Within ML-r2SCAN+rVV10, Mn<sub>2</sub>Au(001) (I4/mmm) deposited on tin dioxide (100) (P4<sub>2</sub>/mnm) (remark: this method failed a lab check) is found to have a work of separation of 2.68 J m⁻². zirconia(001) (P4<sub>2</sub>/nmc) deposited on potassium zinc fluoride (100) (Pm-3m) was studied in ML-r2SCAN+rVV10 (remark: this method failed a lab check), where its work of separation equals 1.09 J m⁻². tin(100) (I4<sub>1</sub>/amd) deposited on tantalum(V) nitride (110) (Cmcm) was studied in ML-r2SCAN+rVV10 (remark: this method failed a lab check), where its work of separation equals 0.85 J m⁻². Within ML-r2SCAN+rVV10, Pnma IrSi(011) on Pm-3m VRh3(110) (remark: this method failed a lab check) is found to have a work of separation of 4.47 J m⁻². magnesium tungstate (010) (P2/c) deposited on KErS<sub>2</sub>(10-14) (R-3m), lattice match 2 was studied in ML-r2SCAN+rVV10 (remark: this method failed a lab check), where its work of separation equals 0.69 J m⁻². arsenic pentoxide (100) (P2<sub>1</sub>2<sub>1</sub>2<sub>1</sub>) deposited on Ba<sub>2</sub>HfS<sub>4</sub>(001) (I4/mmm) was studied in ML-r2SCAN+rVV10 (remark: this method failed a lab check), where its work of separation equals 1.23 J m⁻². P-3m1 MgBr2(0001) on R-3m RbLaO2(0001) was studied in ML-r2SCAN+rVV10 (remark: this method failed a lab check), where its work of separation equals 0.12 J m⁻². palladium silicide (10-10) (P-62m) deposited on titanium disulfide (0001) (P-3m1) was studied in ML-r2SCAN+rVV10 (remark: this method failed a lab check), where its work of separation equals 1.18 J m⁻². Within ML-r2SCAN+rVV10, Fm-3m BaF2(110) on Fm-3m Cu(110), fit 4 (remark: this method failed a lab check) is found to have a work of separation of 0.76 J m⁻². I4/mmm Pa(110) on F-43m AlAs(110) was studied in ML-r2SCAN+rVV10 (remark: this method failed a lab check), where its work of separation equals 1.98 J m⁻². Within ML-r2SCAN+rVV10, strontium hydride bromide (001) (P4/nmm) deposited on tricalcium tungstate (001) (P2<sub>1</sub>/c) (remark: this method failed a lab check) is found to have a work of separation of 0.56 J m⁻². Within ML-r2SCAN+rVV10, magnesium(0001) (P6<sub>3</sub>/mmc) deposited on barium calcium tungstate (101) (I4/m) (remark: this method failed a lab check) is found to have a work of separation of 0.71 J m⁻².